Machine-learning estimates, not calculations

At the surrogate r2SCAN level, diffusion of Zn-site W via Zn vacancies in ZnTe (q = -1) shows a migration barrier of 1.78 eV.

At the ML-estimated r2SCAN level, Sr migration by the vacancy mechanism in TiC [Fm-3m] (rock-salt, on Ti's site, paired with a vacancy of Ti) shows a migration barrier of 4.79 eV.

According to estimated r2SCAN, interstitial C (Cᵢ) diffusion in θ-Al₂O₃ (q = 0) has a migration barrier of 1.36 eV.